Within ML-r²SCAN, CoPdRh4Ga2 (space group P4/mmm) is found to have an ε″ (interband, 0.5 eV) of 40.8. scandium trialuminide (ScAl3) (space group R-3m) was studied in ML-r²SCAN, where its ε″ (interband, 0.5 eV) equals 51.